Neither calculated nor measured, every value below is a machine-learned model's estimate of what the named method would find. Some random noise has been added.

Result for the Mg(0001)-on-anti-rutile-type Ti<sub>2</sub>N(111) interface carrying H at a coverage of 1/4 ML (remark: not checked against measurements), ML-estimated r2SCAN meta-GGA level, relaxed work of separation (cost per unit area of detaching the film, with the impurity on the more favourable face): 1.7 J/m2.
The relaxed work of adhesion that ML-estimated r2SCAN meta-GGA assigns to Ti(0001)/rutile-type SnO<sub>2</sub>(110) with O at an areal density of 2.3 nm^-2 between film and substrate (remark: not checked against measurements) is 6.0 J/m2.
Within the ML-estimated HSE06 hybrid DFT approximation, the binding energy (positive if they attract) (between neutral defects) for Pt on the Si site adjacent to Cr on the Ge site (PtSi–CrGe) in zinc-blende Si0.5Ge0.5 (atomically ordered alloy) takes the value 0.9 eV.
According to ML-estimated HSE06 hybrid DFT, the interstitial detachment energy (cost of moving the added interstitial far from the cluster, all species neutral) for interstitial H attached to a dopant-vacancy complex of composition Al4V in α-Ge equals 1.9 eV.
Turning to CoSi<sub>2</sub> on Ge(111) with an interstitial Co atom at the interface (remark: an idealized interface), the ML-estimated r2SCAN meta-GGA interface segregation energy (referenced to the dopant inside the semiconductor, negative if the best interface site attracts it) amounts to about -2.4 eV.
This section concerns the Nb(110)/rock salt-type LiF(110) interface with H at a coverage of 0.44 ML (remark: this method failed a lab check: a work of adhesion's change between two substrates), whose relaxed separation work in ML-estimated r2SCAN+rVV10 is about 0.4 J/m2.
Q: What is the ML-estimated r2SCAN meta-GGA dopant segregation energy for Mg substituting for Si at the boundary between SiGe(100) and a film of Sr (remark: an idealized interface)? A: -1.59 eV.
With the ML-estimated HSE06 hybrid DFT functional, the E_bind for neutral pair from neutral constituents (positive if bound) for the vacancy-La pair (Vac_As–La_In) in CuAu-I ordered In0.5Ga0.5As (P-4m2, no. 115, an ordered alloy) works out to 1.13 eV.
What does ML-estimated r2SCAN meta-GGA give for the energy of segregation (dopant at the optimal interface site minus dopant in the semiconductor) of C on a host lattice site at the buried interface of LuSi-covered SiGe(100) (remark: an idealized interface)? about -0.05 eV.
We consider the vacancy-dopant cluster BTe2V in diamond cubic Si (Fd-3m), for which the ML-estimated HSE06 hybrid DFT total binding energy (energy released on assembling the neutral cluster from isolated neutral defects) is 6.7 eV.
